# Approximate values from a learned model for materials that may not exist (not simulated directly)

the Sr2SiGeCO8(011) surface (P2_1/c) (from the bulk band edges) was studied in ML-HSE06 hybrid DFT, where its ionization energy equals 7.23 eV.
The (112) surface of Mg3ZnTe4 (P-4m2) (from the bulk band edges) was studied in ML-HSE06 hybrid DFT, where its ionization energy equals 6.16 eV.
the HgZn3S4(120) surface (Pmn2_1) (from the bulk band edges) was studied in ML-HSE06 hybrid DFT, where its ionization energy equals 6.51 eV.
Within ML-HSE06 hybrid DFT, the RbMgBr3(100) surface (Pnma) (from the bulk band edges) is found to have an ionization energy of 7.65 eV.
Within ML-r2SCAN meta-GGA, the (0001) surface of Ba2(PO4)I (P3m1) (from the bulk band edges) is found to have an ionization energy of 6.34 eV.
the AlClS(100) surface (P2_1/c) (from the bulk band edges) was studied in ML-r2SCAN+rVV10, where its ionization energy equals 7.49 eV.
the Cd2ZnTe2S(310) surface (Cmc2_1) (from the bulk band edges) was studied in ML-HSE06 hybrid DFT, where its ionization energy equals 5.91 eV.
the BeMn4SiB4PoO12(112) surface (I-4) (from the bulk band edges) was studied in ML-HSE06 hybrid DFT, where its ionization energy equals 5.88 eV.
the Ta7V7MoPoO40(001) surface (Cm) (from the bulk band edges) was studied in ML-HSE06 hybrid DFT, where its ionization energy equals 9.10 eV.
the Ca3In2P4(110) surface (C2/c) (from the bulk band edges) was studied in ML-r2SCAN meta-GGA, where its ionization energy equals 3.90 eV.
the CaTeO3(100) surface (Pnma) (from the bulk band edges) was studied in ML-r2SCAN+U, where its ionization energy equals 6.06 eV.
Within ML-HSE06 hybrid DFT, the Yb4Ga2O9(21-1) surface (P2_1/c) (from the bulk band edges) is found to have an ionization energy of 7.08 eV.
the Na2Se(111) surface (Fm-3m) (from the bulk band edges) was studied in ML-r2SCAN+rVV10, where its ionization energy equals 4.18 eV.
Within ML-r2SCAN meta-GGA, the K2GeF6(10-10) surface (P-3m1) (from the bulk band edges) is found to have an ionization energy of 7.97 eV.
the NiBr2(100) surface (Fd-3) (from the bulk band edges) was studied in ML-HSE06 hybrid DFT, where its ionization energy equals 7.42 eV.
the BaY2S4(001) surface (Pnma) (from the bulk band edges) was studied in ML-r2SCAN+rVV10, where its ionization energy equals 5.85 eV.